Values estimated by a neural network for materials that may not exist (not calculations).

ML-r²SCAN+rVV10 with HSE06 band edges gives the AgCd₂GaS₄(100)/AlF₃(01-12) interface a VBO (AgCd₂GaS₄ − AlF₃) of 5.35 eV.

ML-r²SCAN+rVV10 with HSE06 band edges predicts that the Ca₂Ge(011)/rhombohedral LaAlO₃(11-20) interface has a VBO (Ca₂Ge − LaAlO₃) of 4.56 eV.

ML-r²SCAN+rVV10 with HSE06 band edges gives the Cu₂HgSiS₄(010)/SrCaGe(001) interface a VBO (Cu₂HgSiS₄ − SrCaGe) of -1.26 eV.

ML-r²SCAN+rVV10 with HSE06 band edges gives R-3 ZnPdF6(0001) on Fm-3m MnSe(100) a VBO (ZnPdF₆ − MnSe) of -3.02 eV.

ML-r²SCAN+rVV10 with HSE06 band edges predicts that the WS₂(0001)/TeO₃(10-11) interface has a VBO (WS₂ − TeO₃) of 2.85 eV.

ML-r²SCAN+rVV10 with HSE06 band edges gives the PbS(110)/NiPS₃(001) interface a VBO (PbS − NiPS₃) of 2.08 eV.

ML-r²SCAN+rVV10 with HSE06 band edges predicts that the BaH₂(100)/InGaO₃(10-12) interface, coincidence cell 3 has a VBO (BaH₂ − InGaO₃) of 1.91 eV.

ML-r²SCAN+rVV10 with HSE06 band edges gives the triclinic HfZrO₄(101) [baddeleyite (-101)]/trigonal La₂O₃(0001) interface, coincidence cell 2 a VBO (HfZrO₄ − La₂O₃) of -0.25 eV.

ML-r²SCAN+rVV10 with HSE06 band edges predicts that the CsH(100)/hexagonal CdSe(11-20) interface has a VBO (CsH − CdSe) of -0.01 eV.

ML-r²SCAN+rVV10 with HSE06 band edges predicts that Fd-3m La2Hf2O7(110) on Pmc21 AlGaN2(100) [wurtzite (11-20)] has a VBO (La₂Hf₂O₇ − AlGaN₂) of -0.93 eV.

ML-r²SCAN+rVV10 with HSE06 band edges predicts that the Mg₂Si(110)/SrTiO₃(100) interface has a VBO (Mg₂Si − SrTiO₃) of 3.21 eV.

ML-r²SCAN+rVV10 with HSE06 band edges gives the YPtSb(110)/Sr₃BiN(110) interface a VBO (YPtSb − Sr₃BiN) of 0.43 eV.

ML-r²SCAN+rVV10 with HSE06 band edges predicts that the trigonal GeO₂(10-11)/SrHfO₃(010) interface has a VBO (GeO₂ − SrHfO₃) of -1.39 eV.

ML-r²SCAN+rVV10 with HSE06 band edges predicts that the Be₂C(111)/Bi₂Se₃O₁₀(100) interface, coincidence cell 2 has a VBO (Be₂C − Bi₂Se₃O₁₀) of 3.51 eV.

ML-r²SCAN+rVV10 with HSE06 band edges gives the Si₂CN₄(100)/Si(111) interface a VBO (Si₂CN₄ − Si) of -2.30 eV.

ML-r²SCAN+rVV10 with HSE06 band edges gives the AgCl(100)/orthorhombic perovskite BaTiO₃(010) interface, coincidence cell 2 a VBO (AgCl − BaTiO₃) of 0.57 eV.